Machine-learning estimates, not calculations

Formula	Theory	Remark	Work of separation [J/m²]
monoclinic Ta2Te3(20-1)/hexagonal cobalt(10-11) interface	ML-predicted r2SCAN+rVV10	-	1.15
tetragonal yttrium tetraboride (100)/trigonal zirconium ditelluride (0001) interface	ML-predicted r2SCAN+rVV10	-	1.19
Fm-3m InTe(111) on Pm-3m SrTl(111)	ML-predicted r2SCAN+rVV10	-	1.27
trigonal IrGe4(10-11)/cubic ScPtSb(100) interface	ML-predicted r2SCAN+rVV10	this method failed a lab check: work of separation	1.69
Pnma TiSi(110) on Pm-3m LaSn3(100)	ML-predicted r2SCAN+rVV10	-	1.87
trigonal calcium magnesium nitride (0001)/hexagonal sodium antimonide (0001) interface	ML-predicted r2SCAN+rVV10	-	0.44
orthorhombic SRO(010)/cubic HoRh(110) interface	ML-predicted r2SCAN+rVV10	-	4.51
orthorhombic palladium monosilicide (111)/orthorhombic titanium monosilicide (001) interface	ML-predicted r2SCAN+rVV10	-	2.78
cubic carbon(100)/rhombohedral RbLaO2(10-14) interface	ML-predicted r2SCAN+rVV10	-	1.15
Pd(111) on ZrC(001) (rock salt structure)	ML-predicted r2SCAN+rVV10	this method has passed no lab check, and failed one on pairs that react	3.17
cubic iron rhodium (100)/orthorhombic dicalcium germanide (100) interface	ML-predicted r2SCAN+rVV10	this method failed a lab check: work of separation	2.33
hexagonal silicon nitride (10-10)/cubic potassium telluride (111) interface	ML-predicted r2SCAN+rVV10	-	1.26